Ti₀.₅₂Si₀.₄₈OxNy glass (N/(N+O) = 0.29) was studied in an ML model of a learned potential, where its density equals 3.41 g/cm³.
Within ML-r2SCAN with HSE06 band edges, the Ta_Ga defect in Ra₂GaTaO₆ (radium gallium tantalum oxide) (space group I4/m) (in the growth that favours it most) (remark: further charges may be stable) is found to have a formation energy with Fermi level in mid gap of -1.23 eV.
Mn₆O₁₆Pt₃S₄Sb₂ (space group P1̄) was studied in ML-HSE06 hybrid DFT, where its estimated band gap equals 1.90 eV.
The (221) facet of Rb₃In₂Sb₃ (rubidium indium antimonide) (space group Cmcm) (from the bulk band edges) was studied in ML-r2SCAN+rVV10, where its ionization energy equals 3.28 eV.